A fitted model's guesses:

* In0.1875Al0.75Ga0.0625As/GaSb heterostructure (substrate: InP(001)): ML-HSE06 with spin–orbit coupling (remark: this method failed a lab check) electron barrier from the first layer into the second 0.14 eV
* In0.375Al0.4375Ga0.1875As/In0.1875Al0.8125As0.8125Sb0.1875 on InAs0.6875P0.3125(001): ML-HSE06 with spin–orbit coupling (remark: this method failed a lab check) electron barrier from the first layer into the second 0.45 eV
* Ge0.875Sn0.125/In0.5Ga0.5P on Si0.625Ge0.375(001): ML-HSE06 with spin–orbit coupling (remark: this method failed a lab check) electron barrier from the first layer into the second 0.22 eV
* In0.75Ga0.25As0.8125Sb0.1875/MgS0.5625Te0.4375 heterostructure (substrate: GaAs(001)): ML-HSE06 with spin–orbit coupling (remark: this method failed a lab check) electron barrier from the first layer into the second 0.99 eV